amorphous Zr-Ta-O (cation ratio Zr:Ta = 83:17) by an ML model of a learned potential → density 5.32 g/cm³
Ba3Zr15Sn12Os2Pd2 [R-3m] by ML-PBEsol → room-temperature resistivity 100 μΩ cm
TlTeBr5 [Pnma], (100) surface by ML-r2SCAN+rVV10 → ionization potential 6.71 eV
rhombohedral LaCa₂Cu₂Ge₂ [#166] by ML-r2SCAN → plasma frequency 2.50 eV
amorphous silicon lanthanum phosphorus niobium oxide (Si₀.₆₆La₀.₁₅P₀.₁₂Nb₀.₀₇O₂.₀₂) by ML-r2SCAN (remark: a learned potential made the glass) → static dielectric constant 6.71
amorphous silicon potassium oxide (Si₀.₆₅K₀.₃₅O₁.₄₇₅) by ML-r2SCAN (remark: a learned potential made the glass) → static dielectric constant 5.69
double-layer NiGeS₃ by ML-r2SCAN+rVV10 (remark: this method failed a lab check) → interlayer separation energy 0.281 J m⁻²
NbCo2Zn [P21/c], Zn and Co on each other's sites, charge: 0 by ML-r2SCAN → E_f (close antisite pair) 0.45 eV
orthorhombic Cd₃GeO [#63], Ge and Cd on each other's sites, charge: 0 by ML-r2SCAN → E_f (close antisite pair) 0.85 eV
(101̄1) trigonal PtCuSi₂ surface [#164] by ML-r2SCAN → WF 4.78 eV
CuTc on amorphous Al2O3 with 2 O/nm² between them by ML-r2SCAN (remark: a learned potential made the glass) → rigid work of separation 1.86 J m⁻²
Pd3IrSe8 [R-3m] by ML-r2SCAN+rVV10 → E_f -0.32 eV/atom